Rough figures, taken from calculations and perturbed at random

Formula; Case; Functional; Result
m-hafnium oxide; (Sn_{Hf}–Ti_{Hf}) defect complex; approximate HSE06; pair binding energy for Sn_{Hf}^{0} + Ti_{Hf}^{0} → (Sn_{Hf}–Ti_{Hf})^{0} (energy cost of separating the pair) 0.43 eV
silicon-I; (Ga_{Si}–Na_{i}) defect complex; approximate HSE06; pair binding energy for neutral defects (energy cost of separating the pair) 1.48 eV